Surrogate-model predictions

the cubic perovskite-structured KMgF3 (110)/Rh (111) interface was studied in ML-predicted r2SCAN+rVV10 (remark: this method failed a lab check: a work of adhesion's change between two substrates), where its work of interfacial separation per unit area equals 0.54 J m⁻².
Within ML-predicted r2SCAN+rVV10, face-centered cubic Al (110) on top of tetragonal TlInTe2 (100) (remark: this method failed a lab check: work of separation) is found to have an interface separation energy of 0.43 J m⁻².
Fm-3m NdSb(100) on Fm-3m KBr(110) was studied in ML-predicted r2SCAN+rVV10 (remark: this method failed a lab check: work of separation), where its interface separation energy equals 0.3 J m⁻².
Within ML-predicted r2SCAN+rVV10, orthorhombic FeB (001) on top of hexagonal Pt2Si3 (0001) is found to have an interface separation energy of 2.95 J m⁻².
Fm-3m Co(110) on I-4 ZnIn2Te4(001) was studied in ML-predicted r2SCAN+rVV10 (remark: this method failed a lab check: work of separation), where its interface separation energy equals 2.15 J m⁻².
zircon-type HfSiO4 (101) on top of rhombohedral CuRhO2 (01-12) was studied in ML-predicted r2SCAN+rVV10, where its interface separation energy equals 1.39 J m⁻².
monoclinic Ga2O3 (100) on top of cubic TiCoSb (110) was studied in ML-predicted r2SCAN+rVV10, where its interface separation energy equals 1.19 J m⁻².
P-6m2 NbN(10-11) on Cmcm TiSi2(010) was studied in ML-predicted r2SCAN+rVV10, where its interface separation energy equals 3.5 J m⁻².
hexagonal TiB2 (10-12) on top of cubic Ta3Al2C (100) was studied in ML-predicted r2SCAN+rVV10, where its interface separation energy equals 4.31 J m⁻².
Pnma Ca2SiO4(010) on I-42d CuAlS2(101) was studied in ML-predicted r2SCAN+rVV10, where its interface separation energy equals 1.84 J m⁻².
cubic Laves phase NdMg2 (100) on top of body-centered cubic K (100) was studied in ML-predicted r2SCAN+rVV10, where its interface separation energy equals 0.69 J m⁻².
Within ML-predicted r2SCAN+rVV10, cubic ScS (100) on top of C49 ZrSi2 (010) is found to have an interface separation energy of 2.98 J m⁻².
Pm-3m Cu3Au(100) on Im-3m W(110) was studied in ML-predicted r2SCAN+rVV10, where its interface separation energy equals 4.72 J m⁻².
orthorhombic NiGe (101) on top of hexagonal BeO (11-20) was studied in ML-predicted r2SCAN+rVV10 (remark: this method failed a lab check: work of separation), where its interface separation energy equals 0.72 J m⁻².
hexagonal La (0001) on top of tetragonal CoPt (001) was studied in ML-predicted r2SCAN+rVV10, where its interface separation energy equals 4.07 J m⁻².
Within ML-predicted r2SCAN+rVV10, β-Co (111) on top of hexagonal Zr (0001) is found to have an interface separation energy of 4.45 J m⁻².